# Values estimated by a neural network for known or invented materials (not calculations)

1. AgMg(110)–LiYF4(101) interface: ML-r2SCAN+rVV10 (remark: this method failed a lab check) W_sep 0.55 J/m2